Machine-learning estimates, not calculations

monoclinic HfO2 (space group P21/c), interstitial F next to interstitial Na
functional: ML-predicted HSE06
binding energy, neutral complex from neutral partners: 4.9 eV